Estimates, from a fitted model

Columns: ML-estimated bandgap [eV]; ML-estimated polycrystalline shear modulus [GPa]; ML-estimated formation energy [eV/atom]; ML-estimated hardness [HV]
Sr<sub>0.24</sub>Ir<sub>5.76</sub>In<sub>32</sub>S<sub>21</sub> | 1.46 27.0 -0.57 270
Rb<sub>2</sub>SnBr<sub>4.52</sub>I<sub>1.48</sub> | 2.08 5.9 -1.31 67
CaTeCuF | 2.71 19.8 -2.02 250
GeEu<sub>0.99</sub>Sr<sub>0.01</sub>S<sub>2</sub> | 1.51 26.4 -1.40 220
Na<sub>6</sub>Ga<sub>2</sub>Ti<sub>3</sub>O<sub>12</sub> | 3.98 39.0 -2.58 529
In<sub>0.88</sub>Ga<sub>0.1</sub>As<sub>0.9</sub>P<sub>0.12</sub> | 0.61 30.0 -0.31 400
GeS0.7Se0.3 | 1.45 21.9 -0.34 140
Na<sub>4</sub>Ba(ZrSe<sub>3</sub>)<sub>2</sub> | 1.40 18.3 -1.59 200
BaSiAg<sub>2</sub>S<sub>4</sub> | 2.40 18.7 -1.06 200
Zn<sub>0.59</sub>Mg<sub>0.41</sub>Se | 3.29 22.0 -1.12 160
V2ZnPdO7 | 1.65 31.8 -1.95 639
Zn<sub>0.61</sub>Mn<sub>0.45</sub>Fe<sub>1.94</sub>O<sub>3.88</sub>B<sub>0.12</sub> | 1.57 57 -1.80 900
AlCF₄H₆O₃ | 7.43 13.1 -1.81 170
Co<sub>2.83</sub>In<sub>0.17</sub>O<sub>4</sub> | 1.45 76 -1.36 1300
SbPSSe<sub>2</sub> | 1.61 12.5 -0.21 110
Ba3Sn0.36Bi2.64Se8 | 0.83 20.2 -1.18 120
RbInTe2 | 1.88 11.0 -0.81 90
tetragonal CaSr<sub>4</sub>Au<sub>2</sub>O<sub>8</sub> (I4/mmm) | 2.37 53 -2.27 580
Fe<sub>2</sub>MnBSe<sub>5</sub> | 0.98 18.9 -0.46 260
Na<sub>2</sub>In<sub>2</sub>Sn<sub>0.5</sub>Ge<sub>0.5</sub>Se<sub>6</sub> | 2.27 9.6 -0.79 160
monoclinic YGeAgS<sub>4</sub> (P2<sub>1</sub>/c) | 2.56 23.3 -1.10 310
Ca<sub>4</sub>LaAl<sub>3</sub>O<sub>10</sub> | 6.26 60 -3.46 800
KSc<sub>0.9</sub>In<sub>0.1</sub>Se<sub>2</sub>O<sub>6</sub> | 5.04 19.3 -1.91 280
Ni<sub>2</sub>O<sub>5</sub>W | 2.96 75 -1.75 800
Bi<sub>3</sub>SeI<sub>3</sub>O<sub>12</sub> | 3.17 20.9 -0.88 270
SeAg0.95Cu0.05 | 0.76 11.6 -0.12 69
Na<sub>2</sub>Er<sub>2</sub>Ti<sub>3</sub>O<sub>10</sub> | 3.43 80 -3.29 784
HoSiCuTe<sub>3</sub> | 0.92 20.6 -0.70 240
Cd0.97Mg0.03S | 2.52 17.1 -0.80 120
MnGe2Br6 | 3.19 8.0 -0.79 71
TlCdHg₃Se₂Cl₅ | 2.61 10.2 -0.79 56
TeSn<sub>0.9458</sub>Ge<sub>0.0498</sub> | 0.23 20.6 -0.30 61